Values estimated by a neural network for possibly hypothetical materials (not calculations).

InxAl1−xP (x = 0.625)/InxAl1−xAs (x = 0.4375) heterojunction, coherently strained to (001)-oriented InP | ML-HSE06 with spin–orbit coupling (remark: this method failed a lab check) | band offset VBM(In0.625Al0.375P) − VBM(In0.4375Al0.5625As) -0.22 eV
a-Si-Al-B-O-N (cation ratio Si:Al:B = 75:19:6, N/(N+O) = 0.45) | ML-r²SCAN+rVV10 (remark: a learned potential made the glass) | modulus of elasticity 153 GPa
monolayer InSe supported on HfN(100) | ML-r²SCAN+rVV10 with HSE06 band edges (remark: this method failed a lab check) | E_c − E_F at the interface 0.43 eV
Ca0.5Pb0.5Zr0.5Ge0.5O3/PbTixGe1−xO3 (x = 0.75) heterojunction, coherently strained to (001)-oriented NaSbO3 | an ML model of a dielectric-dependent hybrid with spin–orbit coupling (remark: this method failed a lab check) | band offset CBM(PbTi0.75Ge0.25O3) − CBM(Ca0.5Pb0.5Zr0.5Ge0.5O3) -1.93 eV
a-ScSrOx (Sc:Sr = 53:47) | ML-HSE06 (remark: a learned potential made the glass) | predicted E_gap (incl. tail states) 4.53 eV
amorphous Sb69La17Si12Y2 oxide | ML-HSE06 (remark: a learned potential made the glass) | predicted E_gap (incl. tail states) 3.91 eV
orthorhombic CaGdSnTaO7 in #74 | ML-r2SCAN | modulus of rigidity (G) 101 GPa
trigonal Y8Hf3Zr4 in #164 | ML-r2SCAN | ΔH_f 0.09 eV per atom
(111)-oriented cubic Fe3In surface in #223 | ML-r2SCAN | work function 4.22 eV
rhombohedral Bi6MnTe10 in #166, at a temperature of 300 K | ML-r²SCAN+rVV10 | lattice thermal conductivity without isotope scattering 1.26 W/m·K
Si-ended La2SiO5(010) (X1 oxyorthosilicate type) with a Cu(001) overlayer | ML-r²SCAN+rVV10 with HSE06 band edges | E_c − E_F at the interface 2.15 eV
tetragonal LaZnSbO in #129, Te on the Sb site | ML-HSE06 (remark: further charges may be stable) | transition level ε(0/+1) measured from the VBM 0.63 eV